ML-r²SCAN+rVV10 with HSE06 band edges gives the cubic Cs(110)/cubic ScPtSb(110) interface (remark: this method failed a lab check) a hole barrier of -0.01 eV.